Machine-learning estimates, not calculations

2H-MoS2 in P63/mmc, Mg on Mo's site next to Mg on Mo's site by ML-estimated DFT-HSE06 => binding energy of the complex (positive if bound) for Mg(Mo)⁻² + Mg(Mo)⁻¹ → (Mg(Mo)–Mg(Mo))⁻³ 0.46 eV
tungstenite (tungsten disulphide) in P63/mmc, No. 194, (Na(W) + Nb(W)) complex by estimated DFT-HSE06 => binding energy of the complex (positive if bound) for Fermi energy at mid-gap -0.31 eV